Compound; Symmetry; System; Theory; Result
FeSi2; Fm-3m; (110) surface; ML-BEEF-vdW, on RPBE's structures; CO adsorption energy (BEEF-vdW) -1.5 eV
trigonal IrAuSn2; No. 164; (10-10) slab; an ML model of the study of adsorption in HSE06 (starting from r2SCAN+rVV10's structures); HSE06 adsorption energy of S -0.4 eV